These calculated values have been blurred a little, so none is exact.

For the As dopant occupying void site 1, surrounded by 3 Ti and 5 Ge atoms, in the film of amorphous-Ti0.50Ge0.50-on-Ge contact sample 1, the approximate r²SCAN (VASP, unrelaxed) electron barrier height shift is about -0.04 eV.
Modelling B incorporated on Al or In sites at the In0.5Al0.5As/InP(001) heterojunction interface (0.72×10¹⁴ per cm²) with approximate r2SCAN, one finds that the shift in band alignment of In0.5Al0.5As with respect to InP is 0.00 eV.
Estimated segregation energy normalized by the number of defects for a Σ11(113) grain boundary in Cu with C in hole 1 and C in hole 3, in a 3-fold cell (approximate r²SCAN (VASP, on a learned potential's structure, cutoff ev: 450, mesh ang: 32)): -0.55 eV.
For the indium-zinc pair (In_Sn–Zn_Sn) in cassiterite (tin dioxide) (remark: the host may rearrange around In_Sn–Zn_Sn(-1)), the approximate HSE06 pair binding energy (positive if bound) for EF at midgap is -0.70 eV.
The approximate r2SCAN value of the segregation energy at the most favourable site for Ca in Ti at 500 K is about -0.35 eV.
In the case of the ZnSe–GaAs1−xPx (x = 0.4375) heterointerface (substrate: ZnSe(110)) (remark: this method failed a lab check: barrier for electrons), the conduction-band offset (GaAs0.5625P0.4375 minus ZnSe) from approximate HSE06 + spin-orbit coupling is -0.11 eV.
With approximate r²SCAN+rVV10 with HSE06 band edges, the p-type Schottky barrier for α-Ti3SiC2(0001) on a cuprite Cu2O(111) substrate (remark: this method failed a lab check: a barrier's change between two metals on one substrate) is 1.38 eV.
The entry for Be incorporated on Al or Ga sites at the AlN/GaN(0001) heterojunction interface (2.85×10¹⁴ per cm²) records the approximate r2SCAN segregation energy E_seg from the AlN interior as about -0.38 eV.
The approximate r2SCAN value of the ΔG_seg at grain boundaries for P dissolved in Au at 450 K is -0.59 eV.
System: HfSi2 on a Si(100) substrate, with interfacial B (remark: this method failed its lab check); functional: approximate r²SCAN with HSE06 band edges; p-type Schottky barrier: 1.2 eV.
